Surrogate-model predictions

We ran ML-r2SCAN on Si_{i} migration in rhombohedral LaAlO3 (neutral) and found that its migration barrier is 1.32 eV.